Approximate values from a learned model (not simulated directly):

Calculations on Rb4TiBi2Cl14 (space group Pnma) with ML-r²SCAN+rVV10 shifted to the HSE06 gap yield an α_direct at λ = 589 nm of 0 per μm. With ML-r2SCAN, we obtain for Ba2CaNiPt2O6 (space group C2/m) a specific isochoric heat capacity cv at T = 298 K of 0.29 J/g·K.